Estimated by a model fitted to DFT

WC(10$\bar{1}$0) [P$\bar{6}$m2]/TaO$_{2}$(100) [P4$_{2}$/mnm]; ML-predicted r2SCAN+rVV10; W$_{sep}$ 2.14 J/m2
Au(110) [Fm$\bar{3}$m]/LiRhO$_{2}$(10$\bar{1}$4) [R$\bar{3}$m]; ML-predicted r2SCAN+rVV10 (remark: this method failed a lab check: work of separation); W$_{sep}$ 1.42 J/m2
Fm-3m ScSe(100) on I41/amd MoB(001); ML-predicted r2SCAN+rVV10; W$_{sep}$ 2.1 J/m2
Ti$_{2}$GaN(0001) [P6$_{3}$/mmc]/TaSe$_{3}$(10$\bar{1}$) [P2$_{1}$/m]; ML-predicted r2SCAN+rVV10; W$_{sep}$ 2.63 J/m2
Pnnm Pd2B(101) on P-6m2 MoC(10-10); ML-predicted r2SCAN+rVV10; W$_{sep}$ 3.4 J/m2
Pm-3n Nb3Ge(100) on R-3m SrSn2As2(0001); ML-predicted r2SCAN+rVV10; W$_{sep}$ 2.1 J/m2
NbRu(110) [P4/mmm]/Y$_{4}$C$_{5}$(010) [Pbam]; ML-predicted r2SCAN+rVV10; W$_{sep}$ 3.92 J/m2
NbRu(101) [P4/mmm]/LuNiSb(110) [F$\bar{4}$3m]; ML-predicted r2SCAN+rVV10 (remark: this method failed a lab check: work of separation); W$_{sep}$ 3.25 J/m2